According to ML-r2SCAN+rVV10 shifted to the HSE06 gap, K2CdTe2 (Ibam) has an absorption threshold for vertical transitions at α = 1 μm⁻¹ of 2.8 eV.